* amorphous SiO2/HfO2 with a mixed-oxide dipole layer (75% Nd, 25% Sc): ML-r²SCAN (remark: a learned potential made the glass; this method failed a lab check; the HfO2 is largely crystalline) Vth shift -0.492 V
* hexagonal Pd2Si(10-10)/hexagonal CaAgAs(10-10): ML-r²SCAN+rVV10 with HSE06 band edges (remark: this method failed a lab check) Ec − EF at the interface 0.13 eV
* Sc2Fe3Si5 in P4/mnc, no. 128, Fe_Sc + Sc_Fe antisite pair, charge: 0: ML-r²SCAN E_f (close antisite pair) 3.56 eV
* Cd0.25Mg0.75S0.4375Se0.5625/ZnTe heterojunction, coherently strained to (001)-oriented InP: ML-HSE06 + spin-orbit coupling (remark: this method failed a lab check) band offset CBM(ZnTe) − CBM(Cd0.25Mg0.75S0.4375Se0.5625) 0.74 eV
* AlSb/In0.1875Ga0.8125As0.9375Sb0.0625 heterojunction, coherently strained to (110)-oriented AlSb: ML-HSE06 + spin-orbit coupling (remark: this method failed a lab check) band offset CBM(In0.1875Ga0.8125As0.9375Sb0.0625) − CBM(AlSb) -1.56 eV
* cubic LaSe(100) grown on rhombohedral CaPdF6(01-12): ML-r²SCAN+rVV10 (remark: this method failed a lab check) work of separation W_sep 4.94 J/m^2
* Zn6Ga5Fe3 in Imm2, no. 44: ML-r²SCAN, quasi-harmonic to first order average linear CTE at 300 K (r2SCAN) 17.8 ×10⁻⁶ K⁻¹
* Sm4In2GaGe3 in Amm2, (100) surface: ML-r²SCAN workfunction 3.73 eV
* In2Ga2BN5 in P-1, no. 2: ML-r²SCAN αV/3 at 300 K 4.4 ×10⁻⁶ K⁻¹
* Ag4Ba3Bi4 in Pmmm, no. 47: ML-r²SCAN+rVV10 estimated energy band gap 0.00 eV
* K2Ca6Si4O15 in P2/c, C on O's site, in the growth that favours it most: ML-r²SCAN with HSE06 band edges (remark: further charges may be stable) defect formation energy with EF halfway between the VBM and CBM 3.36 eV
* melt-quenched amorphous Ti17.1Al11.2Y5.9Mg3O62.8: ML-r²SCAN+rVV10 (remark: a learned potential made the glass) mass density ρm 3.93 g/cm3
* (221) WMn4Al3 surface in P4/mmm, no. 123: ML-r²SCAN surface energy σ 2.00 J/m^2
* Ba7Re7SnF45 in P42/m: ML-r²SCAN enthalpy of formation -3.09 eV atom⁻¹
* LaAl3C3 in P63/mmc, (30-31) surface: ML-r²SCAN surface energy σ 1.46 J/m^2
* ordered K0.5Li0.5V4H3O12 in C2, no. 5: ML-r²SCAN electron effective mass m* 10.4 m_e